crystal & symmetry & system & theory & remark & result \\
\hline
lanthanum disilicide/H-terminated diamond(001) interface & - & - & ML-r2SCAN & - & interface energy 0.99 J/m² \\
amorphous Zn14S86 & - & - & ML-r2SCAN+rVV10 & a learned potential made the glass & formation energy -0.10 eV/atom \\
monolayer WSi2N4 on ZrSiTe & - & - & ML-r2SCAN+rVV10 & - & unrelaxed work of separation 0.29 J/m² \\
CsK2Nd3S2O4 & Iba2 & Nd(S) center & ML-r2SCAN with HSE06 band edges & further charges may be stable; 4f levels left out & transition level above valence band (+1/0) 2.83 eV \\
VRh/gallium arsenide (001) interface & - & - & ML-r2SCAN & - & interface energy 0.53 J/m² \\
amorphous Si13Ge3Se84 & - & - & an ML model of a learned potential & - & density 3.67 g/cm³ \\
bismuth sulfoiodide & P-3m1 & (01-11)-oriented surface & ML-r2SCAN+rVV10 & - & surface energy 0.26 J/m2 \\
lanthanum aluminate/bismuth scandate heterojunction, strained to SrHf0.25Ti0.75O3 (001) & - & - & an ML model of a dielectric-dependent hybrid+SOC & this method failed a lab check & hole barrier from the first layer into the second -0.90 eV \\
CoNiCuAl & F-43m & (100) surface & ML-r2SCAN & - & work function 4.44 eV \\
Nb5SnSb2 & Cmcm & (150)-oriented surface & ML-r2SCAN+rVV10 & - & surface energy 1.66 J/m2 \\
Sc2MnSn4Ir3N10 & R-3m & - & ML-r2SCAN & - & formation energy -0.36 eV/atom \\
MnNiCu2Al4 & R-3m & - & ML-r2SCAN & - & plasma frequency 4.69 eV \\
crystalline Nb3ScC4 on amorphous HfSiO4 & - & - & ML-r2SCAN & a learned potential made the glass; this method failed a lab check & effective work function 4.32 eV \\
amorphous Sn44In34Ge22 oxide & - & - & ML-r2SCAN+rVV10 & a learned potential made the glass & Young's modulus 109 GPa \\
V2MoFe & Fm-3m & neutral Mo vacancy, Mo-rich & ML-r2SCAN & - & formation energy 3.16 eV \\
RhGe on β-Ga2O3(001) & - & - & ML-r2SCAN & - & interface energy 1.67 J/m² \\
Au2AgGa & Pmc21 & - & ML-r2SCAN & - & plasma frequency 6.45 eV \\
Sc3O3Se & P-31m & - & ML-r2SCAN & - & estimated band gap 0.00 eV \\
Zr5PdZn2 & P2/m & - & ML-r2SCAN & - & plasma frequency 2.57 eV \\
LaInO3/KNbO3 on BaTiO3(001) & - & - & an ML model of a dielectric-dependent hybrid+SOC & this method failed a lab check & electron barrier from the first layer into the second -2.15 eV \\
BeSi3As2 & P-4m2 & - & ML-r2SCAN, quasi-harmonic to first order & - & mean linear thermal expansion at 300 K by r2SCAN 4.5 10⁻⁶/K \\
MgMnHf2O6 & R3 & T/K = 300 & ML-r2SCAN+U & - & isotopically pure lattice thermal conductivity 7.3 W/(m K) \\
Ag3SnSb & P2_1/m & (013)-oriented surface & ML-RPBE & - & adsorption energy of C by RPBE 4.31 eV \\
PrSbO4 & C2/c & - & ML-r2SCAN & - & electronic permittivity by r2SCAN 4.07 \\